Predictions of a model fitted to DFT for known or invented materials (not simulated directly)

compound	symmetry	system	method	lattice thermal conductivity without isotope scattering [W/(m·K)]
BaSr11Al4O16Br4	No. 89	calculated at 300 K	ML-r²SCAN	1.35